# Values estimated by a neural network (not first-principles results)

[ML-r²SCAN] BiNi on an amorphous HfO2 substrate (remark: a learned potential made the glass): unrelaxed work of separation = 0.11 J/m²
[ML-r2SCAN+rVV10] ZrO2 (C2/c), O–Zr antisite pair, charge: 0: energy to exchange two nearby atoms = 10.59 eV